Rough figures, taken from calculations and perturbed at random

compound; system; method; remark; binding energy (energy cost of separating the pair) for (Lu(Hf)-Mg(Hf))^{×} formed from Lu(Hf)′ + Mg(Hf)^{•} [eV]
m-HfO2; substitutional Lu impurity at the Hf site complexed with a substitutional Mg impurity at the Hf site; approximate HSE06; "the host may rearrange around Lu_Hf–Mg_Hf(0); the host may rearrange around Mg_Hf(+1)"; 0.83